Properties predicted by machine learning for possibly hypothetical materials.

When barium strontium aluminum nitride (Ba2SrAl2N4) (#126) is calculated with ML-r2SCAN, the predicted least direct gap is 1.32 eV.

We ran ML-r2SCAN+rVV10 on C6H14Br8O2 (C2/c) and found that its predicted least direct gap is 2.44 eV.

We ran ML-r2SCAN+rVV10 on C8H6Ni2O6S3 (#11) and found that its predicted least direct gap is 1.25 eV.

We ran ML-r2SCAN+rVV10 on LuSF (#225) and found that its predicted least direct gap is 2.67 eV.

We ran ML-HSE06 on calcium manganese oxide (CaMnO2) (#123) and found that its predicted least direct gap is 3.80 eV.

When BaAg2F4 (Cc) is calculated with ML-r2SCAN, the predicted least direct gap is 1.88 eV.

When CaLa2Y2CdO8 (#2) is calculated with ML-r2SCAN+U, the predicted least direct gap is 3.82 eV.

We ran ML-r2SCAN+rVV10 on CsRe3Se4Cl2 (#14) and found that its predicted least direct gap is 1.86 eV.

We ran ML-r2SCAN+U on BaGdCoTcO6 (#7) and found that its predicted least direct gap is 1.44 eV.

When thallium technetium fluoride (TlTc2F11) (#72) is calculated with ML-r2SCAN, the predicted least direct gap is 2.07 eV.

We ran ML-r2SCAN on Si6Ge5 (#167) and found that its predicted least direct gap is 0.83 eV.

We ran ML-HSE06 on TeI2 (P-3m1) and found that its predicted least direct gap is 1.72 eV.